Estimated by a model fitted to DFT

At the ML-HSE06 level, the S_O–Fe_i pair in ZnO (remark: shallow levels aren't counted) shows a (3+/2+) level relative to the valence band maximum of 0.34 eV.
At the surrogate HSE06 level, In on Hf's site next to Nb on Hf's site in monoclinic HfO2 in P21/c (remark: shallow levels aren't counted) shows a (+/0) level relative to the valence band maximum of 0.35 eV.
At the estimated r2SCAN level, Hf migration by the interstitial mechanism in Al2O3 in C2/m (θ-phase, charge 0) shows a migration barrier of 1.33 eV.
According to surrogate HSE06, the S_C–Sb_C pair in cubic C in Fd-3m (remark: shallow levels aren't counted) has a (0/-) level relative to the valence band maximum of 4.65 eV.